Output of a DFT surrogate

Within ML-r2SCAN, Ta4Rh5Sb5 (space group I-4) (remark: without LO-TO splitting) is found to have a highest optical phonon frequency at Γ of 240 cm-1.
monoclinic TlMoGeO₄ (space group P2₁/c) was studied in ML-r2SCAN (remark: without LO-TO splitting), where its highest optical phonon frequency at Γ equals 839 cm-1.
Within ML-r2SCAN, orthorhombic CuSc₂O₄ (space group Aea2) (remark: without LO-TO splitting) is found to have a highest optical phonon frequency at Γ of 663 cm-1.
FeInF6 (space group R-3) was studied in ML-r²SCAN+U (remark: without LO-TO splitting), where its highest optical phonon frequency at Γ equals 605 cm-1.
Within ML-r2SCAN, monoclinic LiCuBi₂Mo₄O₁₆ (space group P2₁/m) (remark: without LO-TO splitting) is found to have a highest optical phonon frequency at Γ of 917 cm-1.
Within ML-r²SCANh, orthorhombic SrCaZrTi₂PbO₉ (space group Cmcm) (remark: without LO-TO splitting) is found to have a highest optical phonon frequency at Γ of 847 cm-1.
TlGd(PO4)2 (space group P-1) was studied in ML-r2SCAN (remark: without LO-TO splitting), where its highest optical phonon frequency at Γ equals 1138 cm-1.
triclinic MgNiCo₂O₆ (space group P1̄) was studied in ML-r²SCAN+U (remark: without LO-TO splitting), where its highest optical phonon frequency at Γ equals 670 cm-1.
NiCr2Se3S (space group Cm) was studied in ML-r2SCAN (remark: without LO-TO splitting), where its highest optical phonon frequency at Γ equals 336 cm-1.
Fr2OsO2F4 (space group C2/m) was studied in ML-PBEsol (remark: without LO-TO splitting), where its highest optical phonon frequency at Γ equals 936 cm-1.
rhombohedral Pb₂BiTiO₆ (space group R3̄) was studied in ML-PBEsol+U (remark: without LO-TO splitting), where its highest optical phonon frequency at Γ equals 641 cm-1.
Within ML-r²SCAN+rVV10, rhombohedral Na₄BiIn₃S₈ (space group R3̄m) (remark: without LO-TO splitting) is found to have a highest optical phonon frequency at Γ of 295 cm-1.